Machine-learning estimates, not calculations

| Crystal | Symmetry | System | Theory | Result |
|---|---|---|---|---|
| diamond-cubic Ge | Fd-3m | interstitial F next to interstitial Li | ML-HSE06 | binding energy (Fermi level at the valence band's top) 0.31 eV |
| alpha-GaN | - | nearest-neighbour configuration of one Co atom in an interstitial position and O at a site normally held by N | surrogate HSE06 | binding energy (attraction positive) for O_N(+1) + Co_i(+2) → O_N–Co_i(+3) -1.26 eV |
| zircon, ZrSiO4 | - | Se on O's site next to interstitial H | estimated HSE06 | binding energy, neutral complex from neutral partners 0.29 eV |
| h-BN | - | Ga on the B sublattice as a nearest neighbour of the Na interstitial | ML-predicted HSE06 | binding energy (positive if they attract) (between neutral defects) 1.71 eV |
| rhombohedral LaAlO3 | - | O on La's site next to Zn on La's site | ML-predicted HSE06 | complex binding energy for total charge -6 -0.03 eV |
| bulk 2H-MoS2 | - | complex of one Li atom in place of a host Mo atom and substitutional Sc on the Mo site at nearest-neighbour separation | estimated HSE06 | charge-neutral pair binding energy 0.89 eV |
| bixbyite In2O3 | - | single Mo atom replacing In immediately neighbouring an interstitial In atom | estimated HSE06 | binding energy, neutral complex from neutral partners 0.78 eV |
| wurtzite BeO | P63mc, hexagonal | defect pair of N incorporated on the O sublattice and a vanadium interstitial defect | estimated DFT-HSE06 | E_b (energy released on pairing) for neutral pair from neutral constituents 5.94 eV |
| 4H-SiC | - | Ge_C substitutional defect in the first coordination shell of a single S atom replacing C | ML-estimated HSE06 | binding energy for Ge_C(0) + S_C(0) → Ge_C–S_C(0) -0.09 eV |
| ZB GaAs | - | substitutional Si on the As site immediately neighbouring the Li interstitial | ML-HSE06 | binding energy (positive if they attract) (Si_As(-1) + Li_i(+1) → Si_As–Li_i(0)) 0.37 eV |
| β-Ga2O3 | - | Ga_O-V_O pair | estimated HSE06 | stabilization energy of the pair in Ga_O(+1) + v_O(+2) → Ga_O–v_O(+3) 0.38 eV |
| wurtzite ZnO | P63mc | silver at a zinc site paired with molybdenum substituting for zinc | ML-estimated HSE06 | charge-neutral pair binding energy 2.02 eV |